Au₆MgSbV₃ (P6̄m2) | ML-r2SCAN | shear modulus 30.3 GPa
PdScSrTe₃ (Cmcm) | ML-r2SCAN+rVV10 | unscreened plasma frequency 2.07 eV
BiHfSbO4S (P21/c) | ML-r2SCAN | predicted E_gap 1.46 eV
melt-quenched amorphous Ga₁₈Ge₃₂Te₁₅S₃₅ | ML-r2SCAN+rVV10 (remark: a learned potential made the glass) | elastic modulus 38.3 GPa
amorphous S37Al24Ta23Sc16 oxide | an ML model of a learned potential | dens. 3.98 g/cc
Mo₃NiSc₂(0001) (P6₃/mmc) | ML-r2SCAN | vacuum work function 2.95 eV
melt-quenched amorphous Si₀.₆₂Sc₀.₃₂Al₀.₀₆O₁.₃₈₅N₀.₂₈₄ | ML-r2SCAN (remark: a learned potential made the glass) | formation energy per atom (ΔE_f) -2.80 eV per atom
B₂CdLi₂O₅ (C2/c) | ML-r2SCAN | m_h* 3.4 m0
Cu2HgNdTeS3 (Cm), (001) surface | ML-r2SCAN | surface energy γ 0.33 J/m^2
CrSb(101̄1)/ScVO₄(110) | ML-r2SCAN+rVV10 (remark: this method failed a lab check) | ideal work of separation 1.33 J/m^2
Al4SiO8 (C2/m), Mg on Al's site | ML-DD-RSH-CAM (remark: further charges may be stable) | (0/-1) level relative to the valence band maximum 2.39 eV
Al₈As₈Mg₄Te₃ (Cc) | ML-HSEsol (remark: without LO-TO splitting) | highest phonon wavenumber at q = 0 (without LO–TO splitting) 401 1/cm
CoPt₂Rh (Cmmm) | ML-r2SCAN | unscreened plasma frequency 6.89 eV
CuAl2 on Ge(001) | ML-r2SCAN with HSE06 band edges (remark: this method failed a lab check) | n-type Schottky barrier 0.57 eV
Sc5NiGa4 (P4/mmm) | ML-HSE06 | predicted E_gap 0.00 eV
O₄PuSr(101) (I4₁/a), from the bulk band edges | ML-r2SCAN | ionisation energy 4.87 eV
AuBa₂Pt₂(110) (Immm) | ML-BEEF-vdW, on RPBE's structures | E_ads(C) from BEEF-vdW 3.31 eV
Ca0.5Pb0.5Hf0.5Ti0.5O3/KTaO3 on BaSn0.5Ti0.5O3(001) | an ML model of a dielectric-dependent hybrid + SOC (remark: this method failed a lab check) | conduction band offset (second layer relative to the first layer) -0.63 eV
BSF (P21/m), S on F's site | ML-HSE06 (remark: further charges may be stable) | (0/-1) level relative to the valence band maximum 2.23 eV
InAsP (P content 75%)/In₀.₁₈₇₅Al₀.₈₁₂₅As₀.₅₆₂₅Sb₀.₄₃₇₅, strained to AlAs₀.₂₅Sb₀.₇₅ (001) | ML-HSE06 + SOC (remark: this method failed a lab check) | valence band offset (first layer relative to the second layer) -0.25 eV
In18RuMoReO36 (P3) | ML-r2SCAN | predicted E_gap 1.29 eV
R-3m CdCN2(01-12) on Fm-3m BaSe(100), fit 2 | ML-r2SCAN+rVV10 with HSE06 band edges | valence band offset (film relative to the substrate) -0.39 eV
C₄H₁₃Li₅O₁₆P₂ (C2/c) | ML-r2SCAN+rVV10 | electron effective mass m* 8.1 m0
Cr₃Mo₄O₁₂Zn (Cm) | ML-HSE06 | predicted E_gap 1.93 eV